Estimated by a model fitted to DFT

When tetragonal Ta2Si (211) covered by cubic Pt (100) is calculated with ML-estimated r²SCAN+rVV10, the work of separation W_sep is 5.7 J m⁻².
When hexagonal SrAg5 (0001) covered by cubic Co2FeAl (110) is calculated with ML-estimated r²SCAN+rVV10, the work of separation W_sep is 2.5 J m⁻².
We ran ML-estimated r²SCAN+rVV10 on cubic NdZn (110) covered by orthorhombic TaB (010) and found that its work of separation W_sep is 3.6 J m⁻².
When Pm-3m TmTl(110) on I41/a BaWO4(101) is calculated with ML-estimated r²SCAN+rVV10 (remark: this method failed a lab check: work of separation), the work of separation W_sep is 1 J m⁻².
When Im-3m W(110) on P-4m2 HgCdTe2(100) [zincblende (110)] is calculated with ML-estimated r²SCAN+rVV10 (remark: this method failed a lab check: work of separation), the work of separation W_sep is 2.1 J m⁻².
When Pnma SrZnO2(100) on Pnnm Bi2O2S(110) is calculated with ML-estimated r²SCAN+rVV10, the work of separation W_sep is 0.7 J m⁻².
We ran ML-estimated r²SCAN+rVV10 on hexagonal Pd2Ge (10-10) covered by tetragonal WB (001) and found that its work of separation W_sep is 3.2 J m⁻².
When cubic VFeSb (110) covered by cubic Lu2Ti2O7 (110) is calculated with ML-estimated r²SCAN+rVV10, the work of separation W_sep is 1.3 J m⁻².
We ran ML-estimated r²SCAN+rVV10 on tetragonal W5Si3 (100) covered by hexagonal NbSi2 (10-10) and found that its work of separation W_sep is 3.4 J m⁻².
When cubic K (110) covered by trigonal Sb2Te (0001) is calculated with ML-estimated r²SCAN+rVV10, the work of separation W_sep is 0.8 J m⁻².
When cubic TmTl (111) covered by cubic HfRu (110) is calculated with ML-estimated r²SCAN+rVV10, the work of separation W_sep is 2.8 J m⁻².
When Fm-3m Pb(100) on Fm-3m Li2S(110) is calculated with ML-estimated r²SCAN+rVV10 (remark: this method failed a lab check: work of separation), the work of separation W_sep is 0.4 J m⁻².